## K6NpO6 (R-3), (10-11) surface, from the bulk band edges
ML-HSE06 hybrid DFT results
ionization potential (IP): 3.38 eV

## CdSn2O5 (No. 2), (110) slab, from the bulk band edges
ML-r2SCAN meta-GGA results
ionization potential (IP): 7.02 eV

## Rb2Si3O7 (No. 194), (0001) slab, from the bulk band edges
ML-r2SCAN meta-GGA results
ionization potential (IP): 3.87 eV

## GaN (Fmm2), (010) surface, from the bulk band edges
ML-HSE06 hybrid DFT results
ionization potential (IP): 6.51 eV

## Ag2ZrO3 (No. 19), (010) slab, from the bulk band edges
ML-r2SCAN meta-GGA results
ionization potential (IP): 5.61 eV

## ZnTa2O6 (P-3), (10-11) surface, from the bulk band edges
ML-r2SCAN meta-GGA results
ionization potential (IP): 8.07 eV

## Zr(NH3)F4 (P-1), (10-1) surface, from the bulk band edges
ML-HSE06 hybrid DFT results
ionization potential (IP): 9.50 eV

## ordered Cd0.75Zn0.25S (No. 186), (10-10) slab, from the bulk band edges
ML-r2SCAN+rVV10 results
ionization potential (IP): 6.34 eV

## C13H8ClNO4 (No. 9), (33-1) slab, from the bulk band edges
ML-HSE06 hybrid DFT results
ionization potential (IP): 6.34 eV

## Sr2HfS4 (No. 62), (010) slab, from the bulk band edges
ML-r2SCAN+rVV10 results
ionization potential (IP): 5.63 eV

## SrTiAl4ZnSiO12 (C2/m), (010) surface, from the bulk band edges
ML-r2SCAN meta-GGA results
ionization potential (IP): 7.33 eV

## AgCd2AlSe4 (No. 121), (001) slab, from the bulk band edges
ML-r2SCAN+rVV10 results
ionization potential (IP): 5.66 eV

## SrZrF6 (No. 225), (100) slab, from the bulk band edges
ML-HSE06 hybrid DFT results
ionization potential (IP): 11.11 eV

## Li4Mg3W9Se4O24 (P2), (21-1) surface, from the bulk band edges
ML-r2SCAN meta-GGA results
ionization potential (IP): 5.13 eV

## orthorhombic LaBO3, (001) slab, from the bulk band edges
ML-r2SCAN meta-GGA results
ionization potential (IP): 5.30 eV

## K3SmSb2 (Ibam), (110) surface, from the bulk band edges
ML-r2SCAN+rVV10 results
remark: 4f levels left out
ionization potential (IP): 2.65 eV

## LaV3O9 (P21/m), (010) surface, from the bulk band edges
ML-HSE06 hybrid DFT results
ionization potential (IP): 8.70 eV

## La3LiO7 (No. 63), (100) slab, from the bulk band edges
ML-r2SCAN meta-GGA results
ionization potential (IP): 4.09 eV

## CsSnBi (C2221), (501) surface, from the bulk band edges
ML-r2SCAN meta-GGA results
ionization potential (IP): 3.28 eV

## As4P2S7 (No. 15), (110) slab, from the bulk band edges
ML-HSE06 hybrid DFT results
ionization potential (IP): 6.33 eV

## NaSbO(O2) (C2/m), (010) surface, from the bulk band edges
ML-HSE06 hybrid DFT results
ionization potential (IP): 7.51 eV

## CoRh2TiO6 (R3), (01-12) surface, from the bulk band edges
ML-r2SCAN+U results
ionization potential (IP): 5.33 eV

## Lu2O3 (C2/m), (100) surface, from the bulk band edges
ML-r2SCAN meta-GGA results
ionization potential (IP): 6.05 eV

## Al6WO12 (R-3), (11-20) surface, from the bulk band edges
ML-r2SCAN meta-GGA results
ionization potential (IP): 6.39 eV

## Ba2ZnPt2OS6 (No. 113), (110) slab, from the bulk band edges
ML-HSE06 hybrid DFT results
ionization potential (IP): 5.68 eV

## In5CuSb2Te3Se5 (No. 160), (10-11) slab, from the bulk band edges
ML-HSE06 hybrid DFT results
ionization potential (IP): 5.29 eV

## NaLi2BO3 (No. 62), (100) slab, from the bulk band edges
ML-r2SCAN meta-GGA results
ionization potential (IP): 5.03 eV

## AgGaSi2P4 (No. 82), (101) slab, from the bulk band edges
ML-r2SCAN meta-GGA results
ionization potential (IP): 5.37 eV

## Nb2GaFeO8 (No. 5), (10-1) slab, from the bulk band edges
ML-r2SCAN+U results
ionization potential (IP): 7.71 eV

## CsTbCdSe3 (Cmcm), (111) surface, from the bulk band edges
ML-r2SCAN+rVV10 results
remark: 4f levels left out
ionization potential (IP): 4.97 eV

## La3YN4O16 (No. 34), (100) slab, from the bulk band edges
ML-r2SCAN meta-GGA results
ionization potential (IP): 7.42 eV

## ZrTa3In3F22 (C2/c), (010) surface, from the bulk band edges
ML-r2SCAN meta-GGA results
ionization potential (IP): 6.67 eV